Zn8TeS7 (space group F-43m), Zn(i) migration, ion charge: 2, path: the easiest by ML-r2SCAN on a learned potential's paths → activation energy for migration 0.57 eV
Lu2Hf2O7 (space group Fd-3m), Lu vacancy hopping, ion charge: 3, path: the easiest by ML-r2SCAN on a learned potential's paths → activation energy for migration 2.31 eV
Co3Al (space group Fm-3m), Co vacancy hopping, path: the easiest by ML-r2SCAN on a learned potential's paths → activation energy for migration 1.09 eV
Sr5TaN5 (space group Pbcm), Sr(i) migration, ion charge: 2, path: the easiest by ML-HSE06 on a learned potential's paths → activation energy for migration 0.35 eV
Hf4Ni2C (space group Fd-3m), C migration by the vacancy mechanism, path: the easiest by ML-r2SCAN on a learned potential's paths → activation energy for migration 3.45 eV
GeRu7O16 (space group Immm), O migration by the vacancy mechanism, path: the easiest by ML-r2SCAN on a learned potential's paths → activation energy for migration 1.56 eV
ZnCl2 (space group Fm-3m), Cl(i) migration, ion charge: -1, path: the easiest by ML-r2SCAN on a learned potential's paths → activation energy for migration 0.19 eV
InGaGeAs2 (space group Imm2), Ga migration by the vacancy mechanism, charge: 2, path: the easiest by ML-HSE06 on a learned potential's paths → activation energy for migration 1.68 eV
InAlSb2 (space group I-42d), Al vacancy hopping, ion charge: 3, path: the easiest by ML-HSE06 on a learned potential's paths → activation energy for migration 1.79 eV
CaSe (space group Fm-3m), Se(i) migration, path: the easiest by ML-r2SCAN+rVV10 on a learned potential's paths → activation energy for migration 0.18 eV
MnMg4O8 (space group R-3m), O vacancy hopping, ion charge: -2, path: the easiest by ML-r2SCAN+U on a learned potential's paths → activation energy for migration 1.20 eV
AgMgSI (space group Pmma), Ag vacancy hopping, ion charge: 1, path: the easiest by ML-r2SCAN+rVV10 on a learned potential's paths → activation energy for migration 0.25 eV
Ag2NiBF7 (space group Imm2), Ag vacancy hopping, ion charge: 1, path: the easiest by ML-HSE06 on a learned potential's paths → activation energy for migration 0.11 eV
BaNa2V6CO19 (space group Cm), Na(i) migration, ion charge: 1, path: the easiest by ML-HSE06 on a learned potential's paths → activation energy for migration 0.43 eV
BaMg2O3 (space group P-3m1), Mg migration by the vacancy mechanism, charge: 2, path: the easiest by ML-HSE06 on a learned potential's paths → activation energy for migration 1.31 eV
PrIn2Cl5 (space group Pnma), Cl vacancy hopping, ion charge: -1, path: the easiest by ML-HSE06 on a learned potential's paths → activation energy for migration 0.32 eV